These calculated values have been blurred a little, so none is exact

Task: estimate the approximate DFT-HSE06 result for Mn on Ga's site next to Sc on Ga's site in wurtzite GaN in P63mc.
Answer: binding energy (positive if they attract) (between neutral defects) 0.34 eV

Task: estimate the approximate DFT-HSE06 result for a vacancy of Al next to interstitial H in rhombohedral LaAlO3 in R-3c (remark: the host may rearrange around v_Al–H_i(+2); the host may rearrange around v_Al–H_i(+1)).
Answer: transition level above valence band (+2/+1) 0.88 eV

Q: What does approximate DFT-HSE06 give for Al on Hf's site next to F on O's site in HfO2 in Pca21?
A: The binding energy (positive if they attract) (Al_Hf(-1) + F_O(-1) → Al_Hf–F_O(-2)) is 0.55 eV.

Q: What does approximate DFT-HSE06 give for P on C's site next to interstitial C in 4H-SiC in P63mc?
A: The binding energy (positive if they attract) (P_C(+1) + C_i(+1) → P_C–C_i(+2)) is -0.06 eV.

Q: What does approximate DFT-HSE06 give for interstitial H next to interstitial O in beta-Ga2O3 in C2/m?
A: The binding energy (positive if they attract) (H_i(+1) + O_i(-2) → H_i–O_i(-1)) is 1.87 eV.

Q: What does approximate DFT-HSE06 give for the (Mg(Si) + N(O)) complex in α-quartz silica (remark: Mg_Si–N_O can rearrange into a lower defect; the host may rearrange around Mg_Si(0))?
A: The binding energy (positive if they attract) (Mg_Si(0) + N_O(0) → Mg_Si–N_O(0)) is 2.48 eV.

Task: estimate the approximate DFT-HSE06 result for the (Li(Mg) + Vac(Mg)) complex in MgO (magnesium oxide) in Fm-3m.
Answer: binding energy (positive if they attract) (between neutral defects) 1.27 eV

Q: What does approximate DFT-HSE06 give for the (Si(Al) + Si(Al)) complex in theta-alumina?
A: The binding energy (positive if they attract) (Si_Al(+1) + Si_Al(+1) → Si_Al–Si_Al(+2)) is -0.57 eV.

Q: What does approximate DFT-HSE06 give for La on Hf's site next to W on Hf's site in HfZrO4 in Pc (an ordered alloy)?
A: The binding energy (positive if they attract) (La_Hf(-1) + W_Hf(+2) → La_Hf–W_Hf(+1)) is 0.53 eV.

Task: estimate the approximate DFT-HSE06 result for the (O(S) + Vac(W)) complex in 2H-tungsten disulfide (remark: O_S–v_W(-3) may not be converged).
Answer: transition level above valence band (-2/-3) 1.72 eV

Q: What does approximate DFT-HSE06 give for a vacancy of C next to a vacancy of C in C in Fd-3m?
A: The binding energy (positive if they attract) (v_C(-1) + v_C(-1) → v_C–v_C(-2)) is 2.67 eV.

Task: estimate the approximate DFT-HSE06 result for the (Se(As) + Zn(Ga)) complex in ZB gallium arsenide.
Answer: binding energy (positive if they attract) (between neutral defects) 1.6 eV

Q: What does approximate DFT-HSE06 give for the (Mg(In) + Mg(In)) complex in zincblende indium phosphide (remark: the host may rearrange around Mg_In–Mg_In(0))?
A: The binding energy (positive if they attract) (between neutral defects) is -0.63 eV.

Task: estimate the approximate DFT-HSE06 result for the (Na(Sn) + Y(Sn)) complex in α-tin monoxide in P4/nmm.
Answer: binding energy (positive if they attract) (between neutral defects) 1.36 eV

Task: estimate the approximate DFT-HSE06 result for the (F(O) + Y(Ge)) complex in α-quartz germanium dioxide in P3121 (remark: the host may rearrange around F_O–Y_Ge(+2); Y_Ge can rearrange into a lower defect; the host may rearrange around Y_Ge(+1)).
Answer: binding energy (positive if they attract) (F_O(+1) + Y_Ge(+1) → F_O–Y_Ge(+2)) 0.99 eV

Task: estimate the approximate DFT-HSE06 result for the (Mg(Ti) + Mg(Ti)) complex in tetragonal strontium titanate (remark: sensitive to the host's soft mode; the perfect host can distort, which the reference lacks; the host may rearrange around Mg_Ti–Mg_Ti(0); the host may rearrange around Mg_Ti(0)).
Answer: binding energy (positive if they attract) (between neutral defects) -0.01 eV

Q: What does approximate DFT-HSE06 give for La on Zr's site next to N on O's site in monoclinic ZrO2 in P21/c (remark: the host may rearrange around La_Zr–N_O(+5); La_Zr–N_O(+5) may not be converged; the host may rearrange around La_Zr–N_O(+4))?
A: The transition level above valence band (+5/+4) is 1.12 eV.

Q: What does approximate DFT-HSE06 give for the (S(Si) + Cl(i)) complex in c-silicon?
A: The binding energy (positive if they attract) (S_Si(0) + Cl_i(+1) → S_Si–Cl_i(+1)) is 1.89 eV.

Task: estimate the approximate DFT-r2SCAN result for Ge diffusing interstitially in wurtzite zinc oxide (q = +4) (remark: In r2SCAN a form with the displaced host atom further from the guest, or the host further rearranged, lies up to 0.5 eV below the lowest compact form).
Answer: migration barrier (within the (0 0 1) plane) 1.31 eV

Q: What does approximate DFT-HSE06 give for the (O(i) + O(i)) complex in InGaZnO4 (IGZO) in P2/m (alloy with ordered site occupancy)?
A: The transition level below conduction band (0/-2) is 0.41 eV.

Q: What does approximate DFT-HSE06 give for the (Be(Al) + Vac(Al)) complex in wurtzite aluminum nitride in P63mc (remark: Be_Al–v_Al can rearrange into a lower defect; v_Al can rearrange into a lower defect)?
A: The binding energy (positive if they attract) (between neutral defects) is 0.85 eV.

Task: estimate the approximate DFT-HSE06 result for a N(O) center in A-lanthanum oxide (remark: the host may rearrange around N_O(+5); N_O(+5) may not be converged; N_O(+4) may not be converged).
Answer: transition level above valence band (+5/+4) 0.66 eV

Q: What does approximate DFT-r2SCAN give for Ni diffusing interstitially in zincblende zinc sulfide (q = +1, unpaired electrons: 1) (remark: The lowest form's or the saddle's largest moves, in the smaller cell and then in HSE06, add up to over 0.8 Å, so HSE06's value is less sure)?
A: The migration barrier (in all three dimensions) is 0.54 eV.

Q: What does approximate DFT-HSE06 give for Be on Al's site next to a vacancy of As in zinc-blende AlAs in F-43m (remark: the host may rearrange around Be_Al–v_As(-2))?
A: The transition level above valence band (-1/-2) is 2.45 eV.

Q: What does approximate DFT-HSE06 give for the (Y(Ca) + Vac(Ca)) complex in alpha-calcium fluoride (remark: the host may rearrange around v_Ca(0))?
A: The binding energy (positive if they attract) (between neutral defects) is 8.58 eV.

Task: estimate the approximate DFT-HSE06 result for the (Vac(B) + H(i)) complex in BN (boron nitride) in F-43m.
Answer: binding energy (positive if they attract) (v_B(-1) + H_i(+1) → v_B–H_i(0)) 5.94 eV

Q: What does approximate DFT-r2SCAN give for H diffusing interstitially in anatase titanium dioxide (q = +1)?
A: The migration barrier (within the (0 0 1) plane) is 0.14 eV.

Task: estimate the approximate DFT-HSE06 result for C diffusing interstitially in ordered zincblende SiGe (q = 0).
Answer: migration barrier (in all three dimensions) 1.23 eV

Task: estimate the approximate DFT-r2SCAN result for Ga diffusing interstitially in bixbyite yttrium oxide (q = +1).
Answer: migration barrier (in all three dimensions) 0.62 eV

Q: What does approximate DFT-HSE06 give for C diffusing interstitially in zircon-type hafnium silicate (q = +4)?
A: The migration barrier (along [0 0 1]) is 1.85 eV.

Q: What does approximate DFT-HSE06 give for diffusion of the Ca(Be)-Vac(Be) complex in wurtzite beryllium oxide (q = -2)?
A: The migration barrier (within the (0 0 1) plane) is 2.65 eV.

Q: What does approximate DFT-HSE06 give for the (O(Se) + P(Se)) complex in 2H-tungsten diselenide in P63/mmc?
A: The binding energy (positive if they attract) (Fermi level at the valence band's top) is 0.06 eV.